According to ML-r²SCAN+rVV10 with HSE06 band edges, an Al(100)/B6O(01-12) Schottky contact, fit 2 (remark: this method failed a lab check) has an n-type barrier height of 0.94 eV.
At the ML-r²SCAN+rVV10 with HSE06 band edges level, a NbAs(001)/Li2PdO2(011) Schottky contact (remark: this method failed a lab check) shows an n-type barrier height of 0.93 eV.
At the ML-r²SCAN+rVV10 with HSE06 band edges level, Pbcn Mo2C(101) on P-3m1 MgI2(0001) (remark: this method failed a lab check) shows an n-type barrier height of 0.53 eV.
At the ML-r²SCAN+rVV10 with HSE06 band edges level, a TaS2(0001)/PbSe(100) Schottky contact, fit 2 (remark: this method failed a lab check) shows an n-type barrier height of 0.51 eV.
According to ML-r²SCAN+rVV10 with HSE06 band edges, a ScAl3(100)/TiS3(001) Schottky contact (remark: this method failed a lab check) has an n-type barrier height of 0.14 eV.
According to ML-r²SCAN+rVV10 with HSE06 band edges, a ZrSi2(010)/Ba2PbO4(001) Schottky contact (remark: this method failed a lab check) has an n-type barrier height of -0.21 eV.
According to ML-r²SCAN+rVV10 with HSE06 band edges, a NiS(02-21)/PbSe(100) Schottky contact (remark: this method failed a lab check) has an n-type barrier height of 0.16 eV.
At the ML-r²SCAN+rVV10 with HSE06 band edges level, a PrPt2(110)/BaCO3(101) Schottky contact (remark: this method failed a lab check; 4f levels left out) shows an n-type barrier height of 2.00 eV.
According to ML-r²SCAN+rVV10 with HSE06 band edges, an YZn(100)/KCl(100) Schottky contact (remark: this method failed a lab check) has an n-type barrier height of 1.12 eV.
According to ML-r²SCAN+rVV10 with HSE06 band edges, a hexagonal NbN(10-11)/AlAs(110) Schottky contact (remark: this method failed a lab check) has an n-type barrier height of 0.92 eV.
According to ML-r²SCAN+rVV10 with HSE06 band edges, a LuMg(111)/Na3Sb(0001) Schottky contact (remark: this method failed a lab check) has an n-type barrier height of -0.41 eV.
At the ML-r²SCAN+rVV10 with HSE06 band edges level, a CuAl2(110)/CsPbF3(100) Schottky contact (remark: this method failed a lab check) shows an n-type barrier height of 1.25 eV.